Surrogate-model predictions (not calculations).

crystal, space group, system, functional, remark, result
ordered CsGdCdTe2.25S0.75, "P-1, triclinic", -, ML-HSE, -, estimated electronic band gap 2.22 eV
Rb6Y3Tl4Cu2Cl18, "C2/m, monoclinic", -, ML-r²SCAN+U+rVV10, -, electron effective mass 3.3 m_e
P41212 SiO2(001) on I-42m Cu2ZnSiTe4(001), -, -, ML-r²SCAN+rVV10, this method failed a lab check, work of separation per unit area 1.06 J m-2
Ni3AuN(1 3 1) surface, "Cmmm, orthorhombic", -, ML-r²SCAN, -, γ_surf 1.54 J m-2
Ga57Te43 glass, -, -, ML-r²SCAN+D3, a learned potential made the glass, estimated E_g (without band tails) 1.42 eV
KTa0.5Sb0.5O3/Sr0.5Pb0.5HfO3 heterojunction on a (001) LaScO3 substrate, -, -, an ML model of a dielectric-dependent hybrid+SOC, this method failed a lab check, valence band lineup (KTa0.5Sb0.5O3 measured from Sr0.5Pb0.5HfO3) -1.19 eV
Na3Gd(CO3)3, "Ama2, orthorhombic", -, ML-r²SCAN, -, optical permittivity ε_opt 2.55
1L-Bi2Te3 contacted by Ti(0001), -, -, ML-r²SCAN+rVV10 with HSE06 band edges, this method failed a lab check, electron injection barrier -0.61 eV
Cs2RbKV2O7, "C2/m, monoclinic", -, ML-r²SCAN, -, bulk modulus B 32.0 GPa
C3H12GaP, "C2/m, monoclinic", -, ML-r²SCAN, -, static dielectric constant κ 4.02
KSr2BiO5, "Immm, orthorhombic", "(Bi_Sr + Sr_Bi) defect complex, charge: 0", ML-r²SCAN, -, site-exchange energy for two neighboring atoms 1.96 eV
Ni(111)/Ta2C(01−12), -, -, ML-r²SCAN+rVV10, this method failed a lab check, interface separation energy 4.17 J m-2
Sr3SiO5, P21, "O vacancy, in the growth that favours it most", ML-r²SCAN with HSE06 band edges, further charges may be stable, formation energy (E_F = E_g/2) -0.42 eV
amorphous Ge71Bi17Ti12 oxide, -, -, ML-r²SCAN+rVV10, a learned potential made the glass, elastic modulus 48.6 GPa
ZrPdZnAl, "F-43m, cubic", -, ML-r²SCAN, -, bulk modulus B 139 GPa
Ba2NiPdN(2 1 1) surface, "P4/mmm, tetragonal", -, ML-r²SCAN, -, γ_surf 0.68 J m-2
K5GeAs2P, P21/c, -, ML-HSE, -, estimated electronic band gap 1.39 eV
Sr0.5Ca0.5TiO3/KNb0.25Sb0.75O3 heterojunction on a (001) KTa0.75Sb0.25O3 substrate, -, -, an ML model of a dielectric-dependent hybrid+SOC, this method failed a lab check, conduction band lineup (KNb0.25Sb0.75O3 measured from Sr0.5Ca0.5TiO3) -1.22 eV
delta-lanthanum metaborate, -, -, ML-r²SCAN, -, hole effective mass m_h* 4.2 m_e
AlAsP (P fraction 0.25)/AlGaAs (Al fraction 0.25) heterojunction on a (001) In0.25Ga0.75As substrate, -, -, ML-HSE06+SOC, this method failed a lab check, conduction band lineup (Al0.25Ga0.75As measured from AlAs0.75P0.25) 0.10 eV
SrBi2S4, "Pnma, orthorhombic", -, ML-r²SCAN+rVV10, -, hole effective mass m_h* 1.24 m_e
P63mc InN(11-20) on P4/nmm SnO(001), -, -, ML-r²SCAN+rVV10 with HSE06 band edges, -, valence band lineup (InN measured from SnO) -0.91 eV
ZnInAlO4, R3m, "O migration by the vacancy mechanism, charge: -2, path: the easiest", ML-r²SCAN on a learned potential's paths, -, migration energy ΔE_m 1.27 eV
SiGe (Ge fraction 0.0625)/Si heterojunction on a (001) Si0.25Ge0.75 substrate, -, -, ML-HSE06+SOC, this method failed a lab check, valence band lineup (Si0.9375Ge0.0625 measured from Si) 0.03 eV
β-Al0.5In0.5GaO3/β-AlIn0.25Ga0.75O3 heterojunction on a (−201) β-Ga2O3 substrate, -, -, an ML model of a dielectric-dependent hybrid+SOC, this method failed a lab check, conduction band lineup (β-AlIn0.25Ga0.75O3 measured from β-Al0.5In0.5GaO3) 0.53 eV
Se48Sb32Ge20 glass, -, -, ML-r²SCAN+rVV10, a learned potential made the glass, ΔE_form -0.10 eV/atom
Hf0.81Zr0.11La0.08OxNy glass (N/(N+O) = 0.42), -, -, ML-r²SCAN with HSE06's shift, a learned potential made the glass; this method failed a lab check, estimated Tauc-plot optical bandgap 3.32 eV
V3Ir gate electrode on ZrO2, -, -, ML-r²SCAN, a learned potential made the glass; this method failed a lab check, EWF 4.07 eV
1L-PtSe2 contacted by PdTe2, -, -, ML-r²SCAN+rVV10, -, W_ad (unrelaxed) 0.31 J m-2
Gd3SbO3, "C2/m, monoclinic", S incorporated on the O sublattice (S_O), ML-r²SCAN with HSE06 band edges, further charges may be stable, E(0/+) - E_VBM 0.01 eV
AcInTe3, "Cmc21, orthorhombic", "In-on-Ac antisite (In_Ac), in the growth that favours it most", ML-r²SCAN+rVV10 with HSE06 band edges, further charges may be stable, formation energy (E_F = E_g/2) 0.69 eV
ordered Rb2Te0.8S0.2(1 0 0) surface, "I4/m, tetragonal", from the bulk band edges, ML-HSE, -, VBM depth below vacuum 3.49 eV